- Hf6O11 (Pmm2, No. 25): ML-r2SCAN electron band mass 1.79 m₀
- Pu3CuSnS7 (P63, No. 173): ML-r2SCAN electron band mass 12.7 m₀
- ordered Cs0.5K0.5CdSb (P-3m1, No. 164): ML-r2SCAN+rVV10 electron band mass 0.079 m₀
- RbTiPo2 (C2/c, No. 15): ML-r2SCAN+rVV10 electron band mass 1.84 m₀
- Pu3Cd3Te2Se4O24 (P-1): ML-r2SCAN+rVV10 electron band mass 37 m₀
- Mo2P4O15 (P21): ML-r2SCAN+U electron band mass 16.7 m₀
- Cu3Pa7O19 (P63/m, No. 176): ML-r2SCAN+U electron band mass 9.4 m₀
- FrLiGa2H8 (R-3): ML-r2SCAN electron band mass 0.60 m₀